Surrogate-model predictions

P63mc CdS (11-20) with an I41/a CaZnF4 (101) overlayer by surrogate r2SCAN+rVV10 → work of separation 0.6 J/m²
CuZn (110)/Si-terminated W5Si3-structured W5Si3 (110) by surrogate r2SCAN+rVV10 (remark: this method has passed no lab check, and failed one on pairs that react) → work of separation 2.5 J/m²